Estimated by a model fitted to DFT

Q: What does ML-estimated HSE give for the Mn_i-Ge_Al associate in corundum (Al2O3)?
A: The association energy (positive if bound) for neutral defects is 1.84 eV.

Task: estimate the ML-estimated HSE result for the N_i-La_Hf associate in monoclinic HfO2 (remark: shallow levels aren't counted).
Answer: transition level ε(-2/-4) measured from the VBM 3.92 eV